Calculated results with some random noise added

* monoclinic HfO2, single W atom replacing Hf as a nearest neighbour of Ba at a site normally held by Hf: approximate HSE06 E_C − ε(-1/-2) 1.71 eV